Machine-learning estimates, not calculations

[ML-predicted HSE] 4H-SiC in P6₃mc, Zn-for-C substitution paired with a vanadium-for-Si substitution: binding energy (positive if they attract) (vanadium_Si(0) + Zn_C(-2) → vanadium_Si–Zn_C(-2)) = 0.89 eV
[ML-HSE06] wurtzite AlN in P63mc, Mg_Al-Mn_Al complex: energy gain upon Mg_Al(-1) + Mn_Al(-1) → Mg_Al–Mn_Al(-2) = -0.56 eV
[surrogate HSE06] orthorhombic Si2N2O, Ga_Si substitution next to N replacing a Si atom: binding energy of the -1 complex = 0.41 eV
[estimated HSE06] diamond-cubic Ge in Fd-3m, nearest-neighbour configuration of P occupying one Ge site and the N_Ge substitutional defect: association energy for N_Ge(-1) + P_Ge(+1) → N_Ge–P_Ge(0) = 1.1 eV